README: all listed values are machine-learned estimates of what the stated method would give and should not be cited as calculations or measurements. Some random noise has been added.

At the estimated r2SCAN level, the relaxed work of separation (impurity left on the energetically preferred surface) for an interface holding 1.2e15 S atoms per square centimetre between Au(001) and AlF3(01-12) (rhombohedral trifluoride structure) (remark: not checked against measurements) is 0.00 J/m².
System: the Cu(001)/CoSi(110) (FeSi structure) boundary decorated with 0.56 ML of N (remark: this method has passed no lab check, and failed one on pairs that react); functional: estimated r2SCAN+rVV10; work of separation: 1.8 J/m².
According to estimated r2SCAN+rVV10, the interfacial work of separation for a layer of Au(001) on a substrate of scheelite-type CaWO4(001) with Cl at 10.1 atoms per nm² sandwiched between them (remark: this method failed a lab check: a work of adhesion's change between two substrates) equals about 0.3 J/m².
As for a film of Pb(111) on Hf-ended HfB2(0001) (aluminium diboride structure) with 3/4 ML of C at the interface (remark: this method has passed no lab check, and failed one on pairs that react), the separation energy per unit area (after relaxation, impurity kept on the side that minimizes the energy) with estimated r2SCAN+rVV10 comes out at 1.6 J/m².
The estimated r2SCAN result for the impurity-modified work of separation of NiAl(110)/Ti5Si3(10-10) (Mn5Si3 structure) with 6.6e14 atoms/cm² of N between film and substrate (remark: not checked against measurements) is 2.5 J/m2.
